Rough figures, taken from calculations and perturbed at random

crystal; case; theory; remark; ε(+1/0) measured down from the conduction band edge [eV]
monoclinic HfO2; substitutional C on the O site with substitutional C on the O site as its nearest neighbour; approximate HSE06; a level of C_O–C_O may be missing; 2.34